Machine-learning estimates, not calculations

Within ML-estimated HSE06, C on Si's site next to interstitial Li in 4H-SiC (remark: shallow levels aren't counted) is found to have a ε(+1/-1) measured down from the conduction band edge of 0.44 eV. Substitutional In on the Hf sublattice paired with the O vacancy in ferroelectric orthorhombic HfO2 was studied in ML-HSE06 (remark: shallow levels aren't counted), where its +1/-1 thermodynamic level below the CBM equals 2.31 eV. The Mn_i defect as a nearest neighbour of the Cl_i defect in silicon was studied in ML-predicted HSE06 (remark: shallow levels aren't counted), where its depth of the +1/0 level below the CBM equals 0.39 eV.